Approximate values from a learned model for real and hypothetical materials (not calculations):

| compound | symmetry | case | functional | result |
|---|---|---|---|---|
| MgHg2ZnS4 | I-4 | - | ML-r²SCAN+rVV10 | lattice contribution to the thermal conductivity at room temperature (directional average, single isotope per element, r2SCAN + BTE) 0.99 W m-1 K-1 |
| ordered MgSe$_{0.75}$S$_{0.25}$ | R3m | temperature: 300 | ML-r²SCAN+rVV10 | lattice contribution to the thermal conductivity at room temperature (directional average, single isotope per element, r2SCAN + BTE) 18.1 W m-1 K-1 |
| CaMgO$_{2}$ | I4$_{1}$/amd | - | ML-DFT-r2SCAN | lattice contribution to the thermal conductivity at room temperature (directional average, single isotope per element, r2SCAN + BTE) 9.3 W m-1 K-1 |
| Ag$_{3}$Cs$_{2}$P$_{2}$Rb | R$\bar{3}$m | temperature: 300 | ML-r²SCAN+rVV10 | lattice contribution to the thermal conductivity at room temperature (directional average, single isotope per element, r2SCAN + BTE) 0.78 W m-1 K-1 |
| CoInMo$_{4}$Se$_{8}$ | F$\bar{4}$3m | at 300 K | ML-DFT-r2SCAN | isotopically pure κ$_{ph}$ 6.0 W m-1 K-1 |
| KZnCl₃ | Pnma, no. 62 | temperature: 300 | ML-DFT-r2SCAN | lattice contribution to the thermal conductivity at room temperature (directional average, single isotope per element, r2SCAN + BTE) 0.74 W m-1 K-1 |
| B$_{2}$Se$_{4}$Sr | R$\bar{3}$ | at 300 K | ML-r²SCAN+rVV10 | isotopically pure κ$_{ph}$ 0.65 W m-1 K-1 |
| Be3TeSe2 | P61 | temperature: 300 | ML-r²SCAN+rVV10 | lattice contribution to the thermal conductivity at room temperature (directional average, single isotope per element, r2SCAN + BTE) 50 W m-1 K-1 |
| Ca$_{2}$O$_{6}$PtSn | P1 | at 300 K | ML-DFT-r2SCAN | isotopically pure κ$_{ph}$ 7.3 W m-1 K-1 |
| LuMnRbSe$_{3}$ | Cmcm | temperature: 300 | ML-r²SCAN+rVV10 | lattice contribution to the thermal conductivity at room temperature (directional average, single isotope per element, r2SCAN + BTE) 1.59 W m-1 K-1 |
| B$_{4}$CuO$_{10}$Tm$_{2}$ | P2$_{1}$/c | at 300 K | ML-DFT-r2SCAN | isotopically pure κ$_{ph}$ 7.9 W m-1 K-1 |
| Ba3Sr2RaO6 | C2/m | at 300 K | ML-DFT-r2SCAN | isotopically pure κ$_{ph}$ 1.92 W m-1 K-1 |
| O$_{7}$Rb$_{2}$Sn$_{3}$ | P$\bar{6}$ | - | ML-DFT-r2SCAN | lattice contribution to the thermal conductivity at room temperature (directional average, single isotope per element, r2SCAN + BTE) 5.2 W m-1 K-1 |
| BrCa$_{2}$O$_{6}$P | P2$_{1}$/c | at 300 K | ML-DFT-r2SCAN | isotopically pure κ$_{ph}$ 1.86 W m-1 K-1 |
| Fe$_{2}$O$_{4}$RaSe$_{2}$Zr | P$\bar{1}$ | at 300 K | ML-DFT-r2SCAN | isotopically pure κ$_{ph}$ 1.60 W m-1 K-1 |
| Mg5Ni3Ta4O18 | P3 | at 300 K | ML-r²SCAN+U | isotopically pure κ$_{ph}$ 5.8 W m-1 K-1 |